Rough figures, taken from calculations and perturbed at random

According to approximate HSE06, a Sr–H defect pair (Sr_Hf–H_i) in ordered Hf0.5Zr0.5O2 [Pc] (long-range-ordered alloy) has an association energy for Sr_Hf[2-] + H_i[1-] -> (Sr_Hf–H_i)[3-] (> 0 is attractive) of 0.22 eV.
At the approximate HSE06 level, an O–P defect pair (OC–PSi) in β-SiC shows an association energy for O_C[0] + P_Si[1+] -> (O_C–P_Si)[1+] (> 0 is attractive) of 1.4 eV.
According to approximate HSE06, Mg on Al's site next to a vacancy of Al in wurtzite AlN [P63mc] (remark: Mg_Al–v_Al can rearrange into a lower defect; v_Al can rearrange into a lower defect) has an association energy for Mg_Al[1-] + V_Al[1-] -> (Mg_Al–V_Al)[2-] (> 0 is attractive) of -0.15 eV.
At the approximate HSE06 level, a Mo–vacancy defect pair (MoW–VS) in tungstenite (WS2) [P63/mmc] shows an association energy for E_F = E_v + E_g/2 (> 0 is attractive) of -0.08 eV.